Machine-learning estimates, not calculations

## P6/mmm LaZn5(0001) on P-3m1 CaZn2P2(0001)
surrogate r2SCAN+rVV10 results
remark: this method failed a lab check: work of separation
interface separation energy: 1.36 J m⁻²

## I4/mcm Ta2Ni (110)/P63/mmc La (0001) interface
surrogate r2SCAN+rVV10 results
interface separation energy: 3.29 J m⁻²